Learned estimates of DFT results:

Pt3Sn(111) deposited on NaCl(110) / ML-r2SCAN+rVV10 (remark: this method failed a lab check) / work of separation (WoS) 0.53 J/m2
amorphous antimony-tellurium-sulfur (3 at.% Sb, 42 at.% Te and 55 at.% S) / ML-r2SCAN (remark: a learned potential made the glass) / static k value 20.1
a-Al-Nb-O (cation ratio Al:Nb = 55:45) / ML-r2SCAN with HSE06's shift (remark: a learned potential made the glass; this method failed a lab check) / predicted Tauc bandgap Eg 4.36 eV
Pd2ScSr8 [C2/m, monoclinic] / ML-r2SCAN / formation enthalpy -0.16 eV per atom
Tl2BaSb [P4mm, tetragonal] / ML-r2SCAN+rVV10 / predicted band gap Eg 0.00 eV
C7H6CuIN4 [P-1, triclinic] / ML-r2SCAN+rVV10 / formation enthalpy 0.05 eV per atom
Ba3CO5(100) surface [I4/mcm, tetragonal], from the bulk band edges / ML-r2SCAN / E_vac − E_VBM 2.79 eV
BaSn0.5Ge0.5O3/Ba0.5Sr0.5Hf0.25Ti0.75O3 (substrate: KNbO3(001)) / an ML model of a dielectric-dependent hybrid + spin-orbit coupling (remark: this method failed a lab check) / conduction band offset ΔEc (positive if lower in BaSn0.5Ge0.5O3) 1.69 eV
Ga2TiMgLi4 [P-4m2, tetragonal], Ti and Ga on each other's sites, charge: 0 / ML-r2SCAN / defect formation energy E_form of a closely spaced antisite pair 1.30 eV
RuTbGe [Pnma, orthorhombic] / ML-r2SCAN / formation enthalpy -0.77 eV per atom
a-HfO2/Cu3Sn interface / ML-r2SCAN (remark: a learned potential made the glass; this method failed a lab check) / metal gate effective work function 4.26 eV
Ti(10-11)/single-layer antimonene contact / ML-r2SCAN+rVV10 with HSE06 band edges (remark: this method failed a lab check) / n-type SBH 1.03 eV
Ag3In on GaN(0001) / ML-r2SCAN with HSE06 band edges (remark: this method failed a lab check) / n-type SBH 0.82 eV
monolayer ZrS3 on Fe(100) / ML-r2SCAN+rVV10 with HSE06 band edges (remark: this method failed a lab check) / n-type SBH 0.17 eV
WGa2ZnHf2 [R-3m, rhombohedral] / ML-r2SCAN / formation enthalpy -0.31 eV per atom
R-3m Bi2Se3(0001) on C2/m HgCdO2(100) / ML-r2SCAN+rVV10 with HSE06 band edges / valence band offset ΔEv (positive if lower in HgCdO2) 0.44 eV